NbPd3/zinc oxide (0001) was studied in ML-r²SCAN with HSE06 band edges (remark: this method failed a lab check), where its n-type Schottky barrier equals -0.54 eV.

Within ML-r²SCAN with HSE06 band edges, PdSn3/O-terminated diamond(001) (remark: this method failed a lab check) is found to have an n-type Schottky barrier of 3.42 eV.

HfNi2Ga/beryllium telluride (001) was studied in ML-r²SCAN with HSE06 band edges (remark: this method failed a lab check), where its n-type Schottky barrier equals 1.85 eV.

Within ML-r²SCAN with HSE06 band edges, vanadium monoboride/AlGaN2(10-10) (remark: this method failed a lab check) is found to have an n-type Schottky barrier of 1.68 eV.

La2Ni3 on AlGaN2(000-1) was studied in ML-r²SCAN with HSE06 band edges (remark: this method failed a lab check), where its n-type Schottky barrier equals 2.09 eV.

Within ML-r²SCAN with HSE06 band edges, NiBi2/3C-SiC(001) (remark: this method failed a lab check) is found to have an n-type Schottky barrier of 0.66 eV.

Within ML-r²SCAN with HSE06 band edges, chromium diboride/gallium nitride (000-1) (remark: this method failed a lab check) is found to have an n-type Schottky barrier of 0.60 eV.

yttrium antimonide/silicon(110), with interfacial Al was studied in ML-r²SCAN with HSE06 band edges (remark: this method failed a lab check), where its n-type Schottky barrier equals 0.59 eV.

titanium digermanide/zinc oxide (000-1) was studied in ML-r²SCAN with HSE06 band edges (remark: this method failed a lab check), where its n-type Schottky barrier equals 0.36 eV.

Within ML-r²SCAN with HSE06 band edges, VIr/zinc telluride (001) (remark: this method failed a lab check) is found to have an n-type Schottky barrier of 1.45 eV.

Within ML-r²SCAN with HSE06 band edges, barium monosilicide/6H-SiC(000-1) (remark: this method failed a lab check) is found to have an n-type Schottky barrier of 1.70 eV.

Sc5Si3/F-terminated diamond(110) was studied in ML-r²SCAN with HSE06 band edges (remark: this method failed a lab check), where its n-type Schottky barrier equals 0.88 eV.

La2Sn5/β-Ga2O3(100) was studied in ML-r²SCAN with HSE06 band edges (remark: this method failed a lab check), where its n-type Schottky barrier equals 0.27 eV.

Within ML-r²SCAN with HSE06 band edges, PtGa2/silicon(111) (remark: this method failed a lab check) is found to have an n-type Schottky barrier of 0.75 eV.

purple plague/cadmium selenide (0001) was studied in ML-r²SCAN with HSE06 band edges (remark: this method failed a lab check), where its n-type Schottky barrier equals -0.37 eV.

Within ML-r²SCAN with HSE06 band edges, IrGa/H-terminated diamond(001) (remark: this method failed a lab check) is found to have an n-type Schottky barrier of 4.91 eV.